Output of a DFT surrogate for real and hypothetical materials (not calculations).

ML-r2SCAN predicts that tetragonal BaCaSi3 [P4_2/mmc, #131] has a R(450 nm) of 38.0 %.